Predictions of a model fitted to DFT.

formula; method; remark; work of separation W_sep without relaxation [J m⁻²]
crystalline Ag3Zr/a-HfO2 interface; ML-r2SCAN; a learned potential made the glass; 2.35
Ag3Hf/a-Al2O3 interface; ML-r2SCAN; a learned potential made the glass; 1.01
Tl3Fe/a-Al2O3 interface; ML-r2SCAN; a learned potential made the glass; 0.29
WRu/a-HfO2 interface; ML-r2SCAN; a learned potential made the glass; 2.42
crystalline Nb3HfC4/a-Al2O3 interface; ML-r2SCAN; a learned potential made the glass; 1.28
NiRh on amorphous ZrO2; ML-r2SCAN; a learned potential made the glass; 1.92
WN/a-HfO2 interface; ML-r2SCAN; a learned potential made the glass; 2.40
largely disordered LaRe/a-ZrO2 interface; ML-r2SCAN; a learned potential made the glass; 4.12
RuSn/a-ZrO2 interface; ML-r2SCAN; a learned potential made the glass; 0.34
largely disordered Zr3Sr/a-HfO2 interface; ML-r2SCAN; a learned potential made the glass; 3.69
MoV/a-HfO2 interface; ML-r2SCAN; a learned potential made the glass; 2.97
Pt3Ir/a-HfO2 interface; ML-r2SCAN; a learned potential made the glass; 1.56